Within ML-DFT (r2SCAN), La2Pt2O7 in Fd-3m (at 300 K) is found to have a median speed of heat-carrying phonons of 2.8 km/s.
Within ML-DFT (r2SCAN), Bi3InO6 (bismuth indium oxide) in Cmc2_1 (300 K) is found to have a median speed of heat-carrying phonons of 1.6 km/s.
In2Li2CsAsSe10 in Aem2 (300 K) was studied in ML-r2SCAN+rVV10, where its median speed of heat-carrying phonons equals 1.19 km/s.
Al6Co3Mo2O17 (aluminum cobalt molybdenum oxide) in C2/m (300 K) was studied in ML-DFT (r2SCAN), where its median speed of heat-carrying phonons equals 4.2 km/s.